Surrogate-model predictions

α-aluminium oxide, nearest-neighbor Cl_i–Te_O pair by ML-estimated HSE06 (remark: shallow levels aren't counted) -> (4+/3+) CTL above the VBM 0.23 eV
tetragonal strontium titanium oxide (I4/mcm, tetragonal), nearest-neighbor Ni_i–Fe_Sr pair by ML-HSE06 -> E_bind for (Fe_Sr-Ni_i)[2+] from Fe_Sr[0] + Ni_i[2+] (> 0 is attractive) 0.69 eV
zinc blende SiGe, nearest-neighbor Fe_Si–C_Si pair, an ordered alloy by ML-predicted HSE06 -> E_bind for Fermi level at the valence band maximum (> 0 is attractive) 0.08 eV
wurtzite gallium mononitride (P63mc, hexagonal), nearest-neighbor Ti_Ga–C_Ga pair by ML-HSE06 (remark: shallow levels aren't counted) -> (1+/0) CTL below the CBM 0.21 eV
m-hafnium dioxide, nearest-neighbor Mn_i–Sr_Hf pair by surrogate HSE06 (remark: shallow levels aren't counted) -> (1-/2-) CTL above the VBM 3.97 eV
rutile tin(IV) oxide (P42/mnm, tetragonal), Mo_i diffusion, q = +1 by ML-r2SCAN -> migration barrier 1.06 eV
HfSiO4 (I41/amd), interstitial Be next to interstitial H by ML-predicted HSE06 (remark: shallow levels aren't counted) -> (1+/1-) CTL above the VBM 5.73 eV
Y2O3 (Ia-3), Cd migration by the vacancy mechanism, bixbyite, on Y's site, paired with a vacancy of Y, charge -4 by estimated HSE06 -> migration barrier 2.41 eV
w-aluminium nitride, nearest-neighbor Mn_Al–Br_N pair by ML-HSE06 -> E_bind for (Br_N-Mn_Al)[2+] from Br_N[2+] + Mn_Al[0] (> 0 is attractive) 0.63 eV
c-boron nitride, nearest-neighbor Mn_i–Si_B pair by ML-HSE06 (remark: shallow levels aren't counted) -> (2+/1+) CTL above the VBM 3.07 eV
4H-carborundum (P63mc, hexagonal), nearest-neighbor Be_i–F_C pair by ML-estimated HSE06 (remark: shallow levels aren't counted) -> (2+/1+) CTL below the CBM 1.88 eV
Sc2O3 (Ia-3), La migration by the vacancy mechanism, bixbyite, on Sc's site, paired with a vacancy of Sc, charge -3 by ML-estimated r2SCAN -> migration barrier 2.84 eV
zirconium(IV) silicate (I41/amd, tetragonal), nearest-neighbor Ge_Si–Ge_Si pair by surrogate HSE06 (remark: shallow levels aren't counted) -> (1+/0) CTL above the VBM 0.23 eV
A-lanthanum(III) oxide, nearest-neighbor Ta_La–N_O pair by estimated HSE06 -> E_bind for neutral pair from neutral constituents (> 0 is attractive) 2.84 eV
diamond-cubic carbon (Fd-3m, cubic), C-vacancy-assisted migration of C-site Sr, q = -2 by ML-estimated r2SCAN -> migration barrier 8.34 eV
c-elemental silicon, nearest-neighbor Pd_Si–Ga_Si pair by estimated HSE06 (remark: shallow levels aren't counted) -> (1+/0) CTL above the VBM 0.45 eV